# ML estimates for known or invented materials (not calculations)

compound; space group; case; method; remark; result
H-terminated diamond(111)–YS interface; -; -; ML-r2SCAN with HSE06 band edges; this method failed a lab check; φBn 4.14 eV
Sr9Y8In6W3O37; C2; (010) surface; ML-r2SCAN meta-GGA; -; ionization potential (IP) 3.27 eV
Si9H6CoN6O2; C2/m; (10-1) surface, from the bulk band edges; ML-HSE06 hybrid DFT; -; ionization potential (IP) 5.90 eV
amorphous Al₂O₃ with a CaZn metal gate, with 4.5 interfacial O atoms per nm²; -; -; ML-r2SCAN meta-GGA; "a learned potential made the glass; this method failed a lab check"; metal gate effective work function 3.35 eV
CsAl3Te5; C2; -; ML-r2SCAN+rVV10; -; shear modulus G 11.3 GPa
HgIn₂UI₆; P1, no. 1; -; ML-r2SCAN+rVV10; -; electron effective mass m* 14.0 m_0
(101̄) Ca₄RhGa surface; C2/c, no. 15; -; ML-r2SCAN meta-GGA; -; surface energy per unit area 0.62 J/m2
LaAlₓLu₁₋ₓO₃ (x = 0.5)/BaₓSr₁₋ₓHfO₃ (x = 0.5) on LaInO₃(001); -; -; an ML model of a dielectric-dependent hybrid + spin-orbit coupling; this method failed a lab check; band offset VBM(LaAl₀.₅Lu₀.₅O₃) − VBM(Ba₀.₅Sr₀.₅HfO₃) 0.69 eV
TaCrNi; Amm2, no. 38; -; ML-r2SCAN meta-GGA; -; shear modulus G 102 GPa
HgMnI₂; R3̄m, no. 166; -; ML-r2SCAN+U; -; electron effective mass m* 0.98 m_0
magnesium metavanadate; Pbca, no. 61; Vac_V⁰, V-rich chemical potentials; ML-r2SCAN meta-GGA; -; E_form 11.75 eV
Pd(110)–ML PtS₂ interface; -; -; ML-r2SCAN+rVV10 with HSE06 band edges; this method failed a lab check; φBn 1.22 eV